Approximate values: calculated results with some random noise added.

For I-42m Cu2CdGeTe4(103) on P63/mmc MoS2(0001), we find the approximate r²SCAN+rVV10 with HSE06 band edges ΔEv (Cu2CdGeTe4 relative to MoS2) to be 1.10 eV.
Result for the MoO3(100) [Pnma]/RbI(110) [Fm-3m] heterojunction, approximate r²SCAN+rVV10 with HSE06 band edges level, ΔEv (MoO3 relative to RbI): -2.66 eV.
Approximate r²SCAN+rVV10 with HSE06 band edges | the SiGe(110) [F-43m]/MgNb2O6(100) [Pbcn] heterojunction | ΔEv (SiGe relative to MgNb2O6) | 3.82 eV
Approximate r²SCAN+rVV10 with HSE06 band edges predicts the ΔEv (InGaO3 relative to BaTiSi3O9) for P63/mmc InGaO3(0001) on P-6c2 BaTiSi3O9(0001) to be -0.6 eV.
The table lists the approximate r²SCAN+rVV10 with HSE06 band edges ΔEv (ZrO2 relative to KHoS2) for the ZrO2(110) [Pca21]/KHoS2(10-14) [R-3m] heterojunction (remark: 4f levels left out) as about -2.6 eV.
We report the approximate r²SCAN+rVV10 with HSE06 band edges ΔEv (La2Si2O7 relative to Ba4Sb2O) for the La2Si2O7(011) [P21/c]/Ba4Sb2O(001) [I4/mmm] heterojunction as about -4.48 eV.
If approximate r²SCAN+rVV10 with HSE06 band edges is used for F-43m AlAs(111)A on R3m Sb2TeSe2(0001), the resulting ΔEv (AlAs relative to Sb2TeSe2) is -0.71 eV.
The value we adopt for the approximate r²SCAN+rVV10 with HSE06 band edges ΔEv (InGaN2 relative to SiO2) of the InGaN2(010) [Pmc21] [wurtzite (10-10)]/SiO2(10-10) [P3221] heterojunction is 2.68 eV.
For the K2HgO2(001) [I4/mmm]/Sc2Si2O7(110) [C2/m] heterojunction, approximate r²SCAN+rVV10 with HSE06 band edges gives the ΔEv (K2HgO2 relative to Sc2Si2O7) as about 1.83 eV.
If approximate r²SCAN+rVV10 with HSE06 band edges is used for the SrP(10-10) [P-62m]/La2SiO5(10-1) [P21/c] heterojunction, the resulting ΔEv (SrP relative to La2SiO5) is 3.47 eV.
[approximate r²SCAN+rVV10 with HSE06 band edges] The ΔEv (Ag3PO4 relative to Ca4Al6O13) for the Ag3PO4(100) [P-43n]/Ca4Al6O13(100) [I-43m] heterojunction is 1.50 eV.
Modelling the Tl2BeF4(001) [Pnma]/Sr2ZnN2(001) [I4/mmm] heterojunction with approximate r²SCAN+rVV10 with HSE06 band edges, one finds that the ΔEv (Tl2BeF4 relative to Sr2ZnN2) is -4.0 eV.
Applied to the RbTbSe2(0001) [R-3m]/BN(0001) [P63/mmc] heterojunction (remark: 4f levels left out), approximate r²SCAN+rVV10 with HSE06 band edges gives the ΔEv (RbTbSe2 relative to BN) as 4.88 eV.
At the approximate r²SCAN+rVV10 with HSE06 band edges level, the ΔEv (BaCeO3 relative to PbSe) for the BaCeO3(010) [Pnma]/PbSe(100) [Fm-3m] heterojunction is -1.58 eV.
Approximate r²SCAN+rVV10 with HSE06 band edges ΔEv (Nb2O5 relative to SiC) for the Nb2O5(100) [C2/c]/SiC(110) [F-43m] heterojunction: -2.13 eV.
Estimated ΔEv (PbTiO3 relative to NdOCl) for the PbTiO3(100) [Pm-3m]/NdOCl(001) [P4/nmm] heterojunction (remark: 4f levels left out) (approximate r²SCAN+rVV10 with HSE06 band edges): about 1.96 eV.
Checked the approximate r²SCAN+rVV10 with HSE06 band edges ΔEv (ZnGa2O4 relative to LaP) for the ZnGa2O4(100) [Fd-3m]/LaP(100) [Fm-3m] heterojunction and got about -2.97 eV.
